## Ba3La16Ge32Pd8Pt21 [Pmmn, orthorhombic]
ML-r2SCAN meta-GGA results
Im ε_inter at ħω = 5 eV: 8.6

## Pnma Fe3C(010) on R-3m Bi2Te2S(0001)
ML-r2SCAN+rVV10 results
interfacial dipole energy: -0.17 eV

## Sr2Al20ZnGe2Au9 [P-3m1, trigonal]
ML-r2SCAN meta-GGA results
−ε1/ε2 at 633 nm: 0.16

## BeB4O7 [Cmcm], at 300 K
ML-r2SCAN+U results
median phonon lifetime (heat-carrying modes): 22.9 ps